Approximate values from a learned model for real and hypothetical materials.

Within ML-r²SCAN with HSE06 band edges, Hf3Si2/Ga2AsP (001) (remark: this method failed a lab check) is found to have an EF − Ev at the interface of 0.86 eV.

Au1 Sb1 Sn6 (Pm-3, no. 200) was studied in ML-r²SCAN, where its C_abs/V of a small sphere in water (400–700 nm) equals 7.84 μm²/μm³.

Within ML-r²SCAN+rVV10 with HSE06 band edges, Pnma GdGaO3(110) on Fm-3m SrF2(110) (remark: 4f levels left out) is found to have a CBM of GdGaO3 relative to SrF2 of -0.88 eV.

Within ML-r²SCAN, NiRhPt2 (P4/mmm) is found to have a ρλ along the worst axis of 6.8 ×10⁻¹⁶ Ω m².

Rh4SiP3 (Pm) was studied in ML-r²SCAN, where its Im(ε) at 633 nm equals 17.0.

Within ML-r²SCAN+rVV10, Ba6Cu2Bi2AsSe4 (P2/c) is found to have a cohesive energy with SOC of 4.15 eV/atom.

Within ML-r²SCAN, Sc5 Te3 (P63/mcm, no. 193) is found to have a visible transmittance T_vis at a film thickness of 10 nm of 40.4 %.

Mg6Ta3Tl2In (P4/mmm) was studied in ML-r²SCAN, where its density of states at the Fermi level equals 0.418 per eV per atom.

Within ML-r²SCAN, F2 O4 Pb2 Se1 (C2/c, no. 15) is found to have a band center of the strongest IR absorption of 810 cm⁻¹.

Cu1 In1 Pd2 (I4/mmm, no. 139) was studied in ML-r²SCAN, where its max. plasma freq. equals 8.57 eV.

K2 Se3 Si1 (Cmc21, no. 36) was studied in ML-r²SCAN+rVV10, where its energy of the next conduction band above the lowest one equals 0.46 eV.

Within ML-HSE06 with spin–orbit coupling, the interface of In0.625Ga0.375As0.875P0.125 with AlAs1−xSbx (x = 0.8125) on InAs0.4375P0.5625(110) is found to have an estimated bandgap of In0.625Ga0.375As0.875P0.125 of 0.490 eV.

Within ML-r²SCAN and HSE06, Mn1 S3 Ti1 (P42/n, no. 86) is found to have an absolute infrared intensity of the most intense band of 1208 km/mol.

Within ML-r²SCAN with spin–orbit coupling, Cr1 Mg2 N4 Zn1 (I-42m, no. 121) is found to have a CB spin splitting of 0.0 meV.

Within ML-r²SCAN, As1 Te1 V3 (Cmcm, no. 63) is found to have an unscreened Drude ħω_p of 1.76 eV.

Within ML-r²SCAN+rVV10, Ni1 Rb2 S4 V1 (Fddd, no. 70) is found to have a hole mass parallel to the c-axis of 21.8 m_e.